Compound & Symmetry & System & Method & Work function [eV] \\
\hline
ThSn₃N & P6̄m2, no. 187 & (202̄1) slab & ML-r2SCAN meta-GGA & 3.85 \\
BaYGe2Pd3 & C2221 & (011) surface & ML-r2SCAN meta-GGA & 3.33 \\